Machine-learning estimates, not calculations

Formula & Theory & Remark & Work of separation [J/m²] \\
\hline
P-3m1 Ta2C(01-11) on F-43m BeTe(110) & ML-predicted r2SCAN+rVV10 & this method failed a lab check: work of separation & 1.71 \\
hexagonal Ta$_3$AlC$_2$ (0001) on top of hexagonal Ti (0001) & ML-predicted r2SCAN+rVV10 & - & 5.9 \\
Pd (111)–La$_2$SiO$_5$ ($\bar{1}$01) interface & ML-predicted r2SCAN+rVV10 & this method failed a lab check: a work of adhesion's change between two substrates & 1.22 \\
rhombohedral PdCoO$_2$ (0001) on top of trigonal HfTe$_2$ (0001) & ML-predicted r2SCAN+rVV10 & - & 2.1 \\
cubic PrMg$_2$ (110) on top of tetragonal Ba$_2$CaWO$_6$ (112) & ML-predicted r2SCAN+rVV10 & this method failed a lab check: work of separation & 2.07 \\
cubic MgCu$_2$ (111) on top of SiO$_2$ (101) [I$\bar{4}$2d] & ML-predicted r2SCAN+rVV10 & this method failed a lab check: work of separation & 2.61 \\
cubic Cu (111) on top of tetragonal La$_2$BiO$_2$ (101) & ML-predicted r2SCAN+rVV10 & - & 1.55 \\
tetragonal InGaAs$_2$ (001) [zincblende (100)] on top of tetragonal Ga$_2$AsP (100) [zincblende (110)] & ML-predicted r2SCAN+rVV10 & - & 0.91 \\